Crystal & Symmetry & Theory & Rigidity modulus [GPa] \\
\hline
CaAu2O2 & I41/amd & ML-r²SCAN+rVV10 & 21.8 \\